{"formula": "BaBrF5", "sg": "P-1", "xc": "ML-PBE0", "remark": "without LO-TO splitting", "ω_max(Γ) [1/cm]": 567}
{"formula": "amorphous SiO2/HfO2 with a dipole layer of Ce oxide", "xc": "ML-DFT-r2SCAN", "remark": "a learned potential made the glass; this method failed a lab check; the HfO2 is largely crystalline", "ΔVT [V]": -0.486}
{"formula": "CaZnSiGeP4", "sg": "I-4, tetragonal", "case": "Ca_{i} center", "xc": "ML-r2SCAN with HSE06 band edges", "remark": "further charges may be stable", "(1+/0) charge transition level above the VBM [eV]": 1.36}
{"formula": "Sr8Ga7NiMo7F47", "sg": "Pmmm, orthorhombic", "xc": "ML-DFT-HSE06", "high-frequency relative permittivity": 2.43}